Output of a DFT surrogate for real and hypothetical materials (not calculations)

Within ML-r2SCAN meta-GGA, TaB2 [I41/amd] is found to have an electrical resistivity at 300 K of 9.7 uOhm cm.